Estimated by a model fitted to DFT

Within ML-r2SCAN, Ti in interstitial configuration carrying total charge +1 in CdTe [F-43m] (zinc-blende) is found to have an energy barrier for diffusion (excluding formation) of 1.07 eV.